Estimates from a network trained on simulations for materials that may not exist (not simulated directly).

Task: estimate the ML-r²SCAN+rVV10 result for TmMgScCS₂ (P3m1, #156).
Answer: mean κ_lat at 300 K with no phonon–isotope scattering (r2SCAN phonon BTE) 8.7 W/(m K)

Q: What does ML-r²SCAN+rVV10 give for InAlSiS₄ (I222, #23) (temperature: 300)?
A: The mean κ_lat at 300 K with no phonon–isotope scattering (r2SCAN phonon BTE) is 1.16 W/(m K).

Task: estimate the ML-r²SCAN+rVV10 result for Na₃NpSe₄ (sodium neptunium selenide) (R3c, #161) (at 300 kelvin).
Answer: lattice contribution to thermal conductivity in the isotopically pure limit 1.00 W/(m K)

Task: estimate the ML-r2SCAN meta-GGA result for AgScO₂ (silver scandium oxide) (P4̄2₁m, #113).
Answer: mean κ_lat at 300 K with no phonon–isotope scattering (r2SCAN phonon BTE) 7.1 W/(m K)

Q: What does ML-r²SCAN+U give for Ti₃Mn₅Se₆O₃₂ (P2/m, #10) (at 300 kelvin)?
A: The lattice contribution to thermal conductivity in the isotopically pure limit is 3.7 W/(m K).

Q: What does ML-r2SCAN meta-GGA give for Nd₃TaO₇ (neodymium tantalum oxide) (C222₁, #20) (at 300 kelvin)?
A: The lattice contribution to thermal conductivity in the isotopically pure limit is 2.79 W/(m K).

Task: estimate the ML-r2SCAN meta-GGA result for SrGa₂O₄ (strontium gallium oxide) (P4₁22, #91).
Answer: mean κ_lat at 300 K with no phonon–isotope scattering (r2SCAN phonon BTE) 2.55 W/(m K)

Q: What does ML-r2SCAN meta-GGA give for LiLaP₄O₁₂ (C2/c, #15) (at 300 kelvin)?
A: The lattice contribution to thermal conductivity in the isotopically pure limit is 2.77 W/(m K).

Task: estimate the ML-r2SCAN meta-GGA result for CuCdAlS3 (Cm) (at 300 K).
Answer: lattice contribution to thermal conductivity in the isotopically pure limit 5.7 W/(m K)

Q: What does ML-r2SCAN meta-GGA give for Cu₂BSbO₆ (R3, #146) (temperature: 300)?
A: The mean κ_lat at 300 K with no phonon–isotope scattering (r2SCAN phonon BTE) is 5.4 W/(m K).

Task: estimate the ML-r²SCAN+rVV10 result for Cs₄Na₂In₂AsP₃ (P3̄m1, #164).
Answer: mean κ_lat at 300 K with no phonon–isotope scattering (r2SCAN phonon BTE) 0.90 W/(m K)

Task: estimate the ML-r²SCAN+rVV10 result for LaOH (P4/nmm).
Answer: mean κ_lat at 300 K with no phonon–isotope scattering (r2SCAN phonon BTE) 13.3 W/(m K)

Q: What does ML-r2SCAN meta-GGA give for Sc₂HfS₅ (scandium hafnium sulfide) (Cmcm, #63) (at 300 kelvin)?
A: The lattice contribution to thermal conductivity in the isotopically pure limit is 5.8 W/(m K).

Task: estimate the ML-r2SCAN meta-GGA result for NaBiB₁₂O₈N₈ (C2, #5) (temperature: 300).
Answer: mean κ_lat at 300 K with no phonon–isotope scattering (r2SCAN phonon BTE) 10.8 W/(m K)

Q: What does ML-r2SCAN meta-GGA give for AlTiTaO₆ (aluminum titanium tantalum oxide) (Pc, #7) (at 300 kelvin)?
A: The lattice contribution to thermal conductivity in the isotopically pure limit is 6.3 W/(m K).

Task: estimate the ML-r2SCAN meta-GGA result for KBaPuO₄ (potassium barium plutonium oxide) (I4mm, #107) (temperature: 300).
Answer: mean κ_lat at 300 K with no phonon–isotope scattering (r2SCAN phonon BTE) 2.27 W/(m K)